# Surrogate-model predictions (not calculations)

CsPbBrF2 (C2221); ML-HSE06; estimated E_gap: 4.38 eV